We used a machine-learned model to estimate what the named method would give for every value below; these are not calculations or measurements. Some random noise has been added.

For Sb on O's site next to interstitial Fe in monoclinic ZrO2 (P21/c), the ML-HSE06 binding energy (positive if they attract) (between neutral defects) is 2.8 eV.
In the ML-HSE06 description of a vacancy with one Ge on neighbouring lattice sites in diamond cubic Si (Fd-3m) with the S interstitial attached (remark: all defects neutral), the interstitial trapping energy is 4.9 eV.
Question: For a defect pair of Be substituting for Si and Bi substituting for C in 4H-carborundum, what is the binding energy (positive if they attract) (between neutral defects) in ML-HSE06? Answer: 4.6 eV.
ML-HSE06 puts the association energy (positive = bound) for neutral defects for a Co interstitial paired with a Si atom occupying an In lattice site in CuAu-I ordered In₀.₅Ga₀.₅As (modeled as an ordered alloy) at 0.2 eV.
Entry for Bi on Ge's site next to S on Ge's site in diamond-cubic Ge (Fd-3m): ML-HSE06 binding energy (positive if they attract) (between neutral defects) = about 1.0 eV.
Within ML-HSE06, the association energy for neutral defects (energy released on pairing) for a pair made of a strontium atom occupying a lanthanum lattice site and an aluminum atom occupying a lanthanum lattice site in hexagonal La₂O₃ (P3̄m1) comes to about 1.00 eV.
The work of separation (relaxed separated slabs minus the joined interface, per unit area, with the impurity on its preferred side) obtained with ML-r²SCAN+rVV10 for an interface holding an amount of C equivalent to 0.92 ML between Sn(100) and B-ended aluminium diboride-structured ScB$_{2}$(11$\bar{2}$1) (remark: this method has passed no lab check, and failed one on pairs that react) is about 0.35 J/m².
Within ML-HSE06, the binding energy (positive if they attract) (between neutral defects) for a Sb–Zn defect pair (Sb$_\text{Si}$–Zn$_\text{i}$) in Si comes to 0.5 eV.
For the binding energy (positive if they attract) (between neutral defects) for the chlorine-carbon pair (Cl_Si–C_Si) in Si-I, the ML-HSE06 value is 1.28 eV.
For a single Pt interstitial at the plane of contact between GdSi and SiGe(100) (remark: an idealized interface), we find the ML-r2SCAN segregation energy (dopant energy at the best interface site minus that inside the semiconductor) to be -3.4 eV.
Using ML-HSE06, we find that the binding energy (neutral pair from neutral constituents, positive means attraction) for Ta_Si–In_Si in diamond cubic elemental silicon (Fd-3m) is 2.0 eV.
Checked the ML-HSE06 binding energy Eb (neutral pair from neutral constituents, isolated defects minus complex) for the (Sb_O + Pd_i) complex in θ-Al2O3 (C2/m) and got about 4.16 eV.
Here the relaxed work of adhesion for β-YF3-structured YF$_{3}$(010) coated with Mg(0001), with 9.0 Cl atoms per square nanometre at the boundary (remark: not checked against measurements) is given by ML-r2SCAN as 0.1 J/m².
Checked the ML-HSE06 Eb for neutral defects (isolated defects minus complex) for a defect pair of Pd at the Ti position and N at the O position in rutile (titanium dioxide) and got 1.0 eV.
